Surrogate-model predictions

| compound | theory | remark | interfacial work of separation [J/m²] |
|---|---|---|---|
| BaSnO3 (100) covered by Mn3Ga (001) | ML-predicted r2SCAN+rVV10 | this method failed a lab check: work of separation | 2.45 |
| TiAl (101) deposited on AlN (11−20) | ML-predicted r2SCAN+rVV10 | this method failed its lab check | 2.26 |